Machine-learning estimates, not calculations

crystal & functional & remark & ideal work of separation [J m-2] \\
\hline
interface between Sc(0001) and YB$_6$(111) & ML-estimated r²SCAN+rVV10 & this method has passed no lab check, and failed one on pairs that react & 3.1 \\
Fm-3m Pt(100) on Pm-3m NbIr3(111) & ML-estimated r²SCAN+rVV10 & - & 5 \\
Nb(110) on SmSI(0001) & ML-estimated r²SCAN+rVV10 & this method failed a lab check: work of separation & 0.8 \\
hexagonal CdSe(11$\bar{2}$0) on BaNiF$_6$(10$\bar{1}$0) & ML-estimated r²SCAN+rVV10 & - & 0.5 \\
ScS(100) on CuCl(100) & ML-estimated r²SCAN+rVV10 & this method failed a lab check: work of separation & 1.1 \\
Sc$_2$O$_2$S(0001) on InAs(110) & ML-estimated r²SCAN+rVV10 & - & 0.3 \\
FeNi$_3$(100) on UO$_2$F$_2$(0001) & ML-estimated r²SCAN+rVV10 & this method failed a lab check: work of separation & 1.3 \\
Nb(110) on C(110) (diamond structure) & ML-estimated r²SCAN+rVV10 & this method failed its lab check & 5.7 \\
MnPd(110) on tetragonal GeO$_2$(100) & ML-estimated r²SCAN+rVV10 & this method failed a lab check: work of separation & 1.6 \\
Mo$_3$Al$_2$C(100) on Mo$_2$C(111) & ML-estimated r²SCAN+rVV10 & - & 5.2 \\
α-W(111) on Ca(110) & ML-estimated r²SCAN+rVV10 & - & 2.4 \\
I4/m Ti4O5(001) on Im-3m Na(100) & ML-estimated r²SCAN+rVV10 & - & 0.6 \\
NiGe(101) on Sm$_2$O$_2$Te(101) & ML-estimated r²SCAN+rVV10 & this method failed a lab check: work of separation & 1.1 \\
tetragonal PbTiO$_3$(100) on BiS$_2$(10$\bar{1}$) & ML-estimated r²SCAN+rVV10 & - & 0.9 \\
BaPd(010) on NbRh$_3$(100) & ML-estimated r²SCAN+rVV10 & - & 2 \\
Pm-3m LuPd(110) on Pna21 MgSiN2(010) & ML-estimated r²SCAN+rVV10 & this method failed a lab check: work of separation & 2.1 \\
YB$_2$(10$\bar{1}$1) on CuAl$_2$(110) & ML-estimated r²SCAN+rVV10 & - & 2.5 \\
Nb$_6$C$_5$(110) on MnAs(10$\bar{1}$1) & ML-estimated r²SCAN+rVV10 & - & 2.8 \\
interface between TiAl(101) and LaB$_6$(111) & ML-estimated r²SCAN+rVV10 & this method has passed no lab check, and failed one on pairs that react & 2.8 \\
interface between Al(001) and MgWO$_4$(010) & ML-estimated r²SCAN+rVV10 & this method failed a lab check: a work of adhesion's change between two substrates & 0.7 \\
CoPt(101) on HfPdSn(100) & ML-estimated r²SCAN+rVV10 & this method failed a lab check: work of separation & 3.6 \\
interface between Pt$_3$Sn(111) and MoSi-terminated Mo$_3$Si(001) & ML-estimated r²SCAN+rVV10 & this method has passed no lab check, and failed one on pairs that react & 3.7 \\
SrSi$_6$N$_8$(110) on Mg$_2$SiO$_4$(100) & ML-estimated r²SCAN+rVV10 & - & 2 \\
MnIr(112) on ScS(100) & ML-estimated r²SCAN+rVV10 & - & 2.2 \\
RuSi(100) on Al$_4$C$_3$(0001) & ML-estimated r²SCAN+rVV10 & - & 1.7 \\
HoMg(100) on Cu$_3$Al(100) & ML-estimated r²SCAN+rVV10 & - & 2.7 \\
SrMnO$_3$(110) on Gd$_3$NbO$_7$(100) & ML-estimated r²SCAN+rVV10 & - & 1.9 \\
Pt(100) on TiSi(210) & ML-estimated r²SCAN+rVV10 & - & 4.9 \\
P4/mbm Nb3B2(100) on I41/amd TbPO4(100) & ML-estimated r²SCAN+rVV10 & this method failed a lab check: work of separation & 1.8 \\
Pm-3m HfIr3(100) on P4/mmm MnPt(001) & ML-estimated r²SCAN+rVV10 & - & 6.2 \\
β-W(100) on Pd(111) & ML-estimated r²SCAN+rVV10 & - & 5.4 \\
R-3m As(0001) on R-3m RbLaO2(0001) & ML-estimated r²SCAN+rVV10 & this method failed a lab check: work of separation & 0.3 \\